Estimates from a network trained on simulations (not simulated directly):

Calculations on monoclinic ordered Rb<sub>0.5</sub>Na<sub>0.5</sub>CaCO<sub>3</sub>F [Pc] with ML-r2SCAN+U and HSE06 yield a static dielectric constant of 7.2.
With ML-PBE0, we obtain for NbOF [P63mc] a static dielectric constant of 10.2.
With ML-r2SCAN and r2SCAN+rVV10, we obtain for orthorhombic Cs<sub>6</sub>O<sub>20</sub>Pt<sub>9</sub>Rb<sub>4</sub>Sn<sub>6</sub> [Pnnm] a static dielectric constant of 9.5.
With ML-r2SCAN and HSE06, we obtain for monoclinic Cs<sub>4</sub>O<sub>6</sub>RbRe [C2/m] a static dielectric constant of 14.6.